Surrogate-model predictions

According to surrogate HSE06, a nearest-neighbor pair of interstitial C and substitutional Zr on the Si sublattice in α-quartz SiO2 (remark: shallow levels aren't counted) has a +2/+1 charge-state transition energy above the VBM of 2.13 eV.